Properties predicted by machine learning for known or invented materials.

formula & symmetry & functional & result \\
\hline
BiFS & P6$_3$mc, No. 186 & ML-r2SCAN+rVV10 shifted to the HSE06 gap & estimated absorption onset energy minus bandgap 0.29 eV \\
Ag$_3$Ir$_2$Si$_3$ & Cmcm, No. 63 & ML-DFT-r2SCAN & ρ$_{0λ}$ product 20 ×10⁻¹⁶ Ω m² \\